A fitted model's guesses for real and hypothetical materials:

Task: estimate the ML-r2SCAN+rVV10 with HSE06 band edges result for the BiInO3(010) [Pna21]/CuAlS2(101) [I-42d] interface.
Answer: valence band offset of the film with respect to the substrate -1.61 eV

Task: estimate the ML-r2SCAN+rVV10 with HSE06 band edges result for the SrSnO3(001) [Pnma]/SiO2(10-11) [P3221] interface, coincidence cell 2.
Answer: valence band offset of the film with respect to the substrate 1.22 eV

Q: What does ML-r2SCAN+rVV10 with HSE06 band edges give for the CaF2(110) [Fm-3m]/In6S7(100) [P21/m] interface?
A: The valence band offset of the film with respect to the substrate is -4.97 eV.

Task: estimate the ML-r2SCAN+rVV10 with HSE06 band edges result for the PbSb2O6(10-11) [P-31m]/MoS2(0001) [P63/mmc] interface.
Answer: valence band offset of the film with respect to the substrate -1.50 eV